Surrogate-model predictions

The Fe-Ba pair ($\mathrm{Fe_{Ga}}$–$\mathrm{Ba_{Ga}}$) in ZB GaAs was studied in ML-estimated HSE06 hybrid DFT (remark: shallow levels aren't counted), where its transition level above valence band (0/-1) equals 0.52 eV.